CeO10U4 (space group R-3m) by ML-r²SCAN, quasi-harmonic to first order → average linear CTE at room temperature (r2SCAN) 8.8 ppm/K
La4GdZn6Si4P2 (space group P-4m2) by ML-r²SCAN, quasi-harmonic to first order → average linear CTE at room temperature (r2SCAN) 12.1 ppm/K
Al3B6Rh20 (space group Fm-3m) by ML-r²SCAN, quasi-harmonic to first order → average linear CTE at room temperature (r2SCAN) 9.0 ppm/K
Ac2O3 (space group P-3m1) by ML-r²SCAN → average linear thermal expansivity at room temperature 10.7 ppm/K
Ga3HfN4 (space group Pm-3m) by ML-r²SCAN → average linear thermal expansivity at room temperature 13.6 ppm/K
Ti5In3AgPd6 (space group P-6m2) by ML-r²SCAN, quasi-harmonic to first order → average linear CTE at room temperature (r2SCAN) 11.8 ppm/K
OsSb2 (space group P2_1/c) by ML-r²SCAN, quasi-harmonic to first order → average linear CTE at room temperature (r2SCAN) 6.1 ppm/K
wurtz-stannite Cu2FeS4Si by ML-r²SCAN → average linear thermal expansivity at room temperature 8.7 ppm/K
AsC2PTa4 (space group P-6m2) by ML-r²SCAN, quasi-harmonic to first order → average linear CTE at room temperature (r2SCAN) 6.2 ppm/K
BiTa7O19 (space group P-6c2) by ML-r²SCAN → average linear thermal expansivity at room temperature 5.5 ppm/K
BaCa2Sb2 (space group P-3m1) by ML-r²SCAN+rVV10, quasi-harmonic to first order → average linear CTE at room temperature (r2SCAN) 11.9 ppm/K
CuZnP4O12 (space group C2/c) by ML-r²SCAN → average linear thermal expansivity at room temperature 8.2 ppm/K
Bi16Si8Ti45V3 (space group P6_3/mmc) by ML-r²SCAN, quasi-harmonic to first order → average linear CTE at room temperature (r2SCAN) 9.8 ppm/K
La8Mg3Pd12Sb (space group Pmm2) by ML-r²SCAN+rVV10, quasi-harmonic to first order → average linear CTE at room temperature (r2SCAN) 12.2 ppm/K
Os3IrO8 (space group Immm) by ML-r²SCAN → average linear thermal expansivity at room temperature 3.4 ppm/K
Fe4TiV (space group F-43m) by ML-r²SCAN → average linear thermal expansivity at room temperature 9.4 ppm/K
CaCoBiSe4 (space group P2/m) by ML-r²SCAN, quasi-harmonic to first order → average linear CTE at room temperature (r2SCAN) 13.4 ppm/K
NNbSc (space group P4/mmm) by ML-r²SCAN, quasi-harmonic to first order → average linear CTE at room temperature (r2SCAN) 6.2 ppm/K
LaPd9Zn3 (space group C2/m) by ML-r²SCAN, quasi-harmonic to first order → average linear CTE at room temperature (r2SCAN) 13.1 ppm/K
AgBaGa2Ir (space group P2/m) by ML-r²SCAN, quasi-harmonic to first order → average linear CTE at room temperature (r2SCAN) 12.4 ppm/K
MnSn (space group P213) by ML-r²SCAN → average linear thermal expansivity at room temperature 26.5 ppm/K
BCuLaO5Sr (space group P4bm) by ML-r²SCAN, quasi-harmonic to first order → average linear CTE at room temperature (r2SCAN) 11.7 ppm/K
BCo (space group I4_1/amd) by ML-r²SCAN → average linear thermal expansivity at room temperature 7.5 ppm/K
Ca4O9Ta2 (space group P6_3/m) by ML-r²SCAN → average linear thermal expansivity at room temperature 8.8 ppm/K